Rough figures, taken from calculations and perturbed at random

## wurtzite AlN, N vacancy beside B substituting for Al
approximate HSE06 results
remark: B_Al–v_N can rearrange into a lower defect
binding energy when E_F lies at mid-gap: 1 eV

## zinc-blende GaAs, complex of N on the As site and N on the As site
approximate HSE06 results
binding energy (attraction positive) for N_As(0) + N_As(0) → N_As–N_As(0): -0.32 eV

## 4H-SiC, P_C-O_i pair
approximate HSE06 results
remark: P_C–O_i(+1) is lower with its parts further apart
pair binding energy (P_C(+1) + O_i(0) → P_C–O_i(+1)): -0.09 eV

## c-In2O3, single Sn atom replacing In adjacent to the W_In substitutional defect
approximate HSE06 results
pair binding energy at total charge +3: -0.17 eV

## monoclinic HfO2, N on O's site next to interstitial Cu
approximate HSE06 results
binding energy (positive if they attract) (N_O(+2) + Cu_i(+2) → N_O–Cu_i(+4)): -0.72 eV

## θ-Al2O3, Mg substituting for Al next to Ga occupying one Al site
approximate HSE06 results
binding energy with the Fermi level at the conduction band's bottom: 0.39 eV

## monoclinic ZrO2, substitutional lanthanum on the zirconium sublattice next to a lanthanum atom occupying a zirconium site
approximate HSE06 results
complex binding energy with E_F at the conduction band's bottom: 0.11 eV

## HfZrO4 in Pc, nearest-neighbour configuration of a single La atom replacing Zr and an interstitial H atom, an ordered alloy
approximate HSE06 results
remark: the host may rearrange around La_Zr–H_i(+2); the host may rearrange around La_Zr(+2)
binding energy when E_F lies at the host's own trapped hole's level: -0.05 eV

## wurtzite ZnO, one Li atom in place of a host Zn atom paired with the Cl-on-O substitution at nearest-neighbour distance
approximate HSE06 results
remark: Li_Zn probably holds its hole too weakly here
Fermi-level-dependent binding energy at the conduction band's bottom: 0.59 eV

## tungstenite (WS2) in P63/mmc, N_S-N_S pair
approximate HSE06 results
binding energy (positive if they attract) (between neutral defects): 0.01 eV

## rhombohedral LaAlO3, Ca_La-H_i complex
approximate HSE06 results
association energy for Ca_La(-1) + H_i(+1) → Ca_La–H_i(0): 0.21 eV

## bulk 2H-MoS2, one Ti atom in place of a host Mo atom directly beside interstitial H
approximate HSE06 results
binding energy for all-neutral constituents: 0.72 eV

## 2H-WSe2 in P63/mmc, Cl on the Se site next to an extra, interstitial H atom
approximate HSE06 results
binding energy of the neutral pair: 0.68 eV